Machine-learning estimates, not calculations

* LaB6(111) covered by SrMg(110): surrogate r2SCAN+rVV10 work per unit area to separate the interface into two free surfaces 1.4 J/m²
* CoAl(110) covered by CuSe2(101): surrogate r2SCAN+rVV10 work per unit area to separate the interface into two free surfaces 2 J/m²
* P63/mmc Zr(0001) on Fd-3m YNi2(111): surrogate r2SCAN+rVV10 work per unit area to separate the interface into two free surfaces 3.3 J/m²
* Pm(0001) covered by TiAl(001): surrogate r2SCAN+rVV10 work per unit area to separate the interface into two free surfaces 2.8 J/m²
* rhombohedral LaAlO3(10-14) covered by VH2(110): surrogate r2SCAN+rVV10 (remark: this method failed a lab check: work of separation) work per unit area to separate the interface into two free surfaces 1.6 J/m²
* Pbam Ru5Si3(010) on Ibam SiSe2(110): surrogate r2SCAN+rVV10 (remark: this method failed a lab check: work of separation) work per unit area to separate the interface into two free surfaces 1.2 J/m²
* Ca3WO6(001) covered by ZnIn2Se4(001): surrogate r2SCAN+rVV10 work per unit area to separate the interface into two free surfaces 1.2 J/m²
* Sr2TiO4(001) covered by TaN(11-20) [P-62m]: surrogate r2SCAN+rVV10 (remark: this method failed a lab check: work of separation) work per unit area to separate the interface into two free surfaces 0.8 J/m²
* Ta3AlC2(0001) covered by LaMg2(100): surrogate r2SCAN+rVV10 work per unit area to separate the interface into two free surfaces 2.8 J/m²
* Ce(111) deposited on Ta2O5(100): surrogate r2SCAN+rVV10 (remark: this method failed a lab check: a work of adhesion's change between two substrates) reversible work per unit area to separate the interface into two free surfaces 2 J/m²
* Pm-3m Mg3NF3(100) on F-43m LuNiSb(110): surrogate r2SCAN+rVV10 work per unit area to separate the interface into two free surfaces 0.9 J/m²
* GaAs(110) covered by SrRuO3(010): surrogate r2SCAN+rVV10 (remark: this method failed a lab check: work of separation) work per unit area to separate the interface into two free surfaces 1.1 J/m²